Estimated by a model fitted to DFT

Task: estimate the ML-r2SCAN+rVV10 result for the tetragonal NbGa3(001)/monoclinic SrAl4O7(110) interface (remark: this method failed a lab check: work of separation).
Answer: work of separation 1.41 J/m²

Q: What does ML-r2SCAN+rVV10 give for the cubic BaNbO3(110)/tetragonal NbAs(001) interface?
A: The work of separation is 2.53 J/m².

Q: What does ML-r2SCAN+rVV10 give for P42/mmc PtS(001) on Pm-3m BaSnO3(110)?
A: The work of separation is 0.97 J/m².

Task: estimate the ML-r2SCAN+rVV10 result for the tetragonal In(110)/rhombohedral Ni3S2(01-12) interface.
Answer: work of separation 2.05 J/m²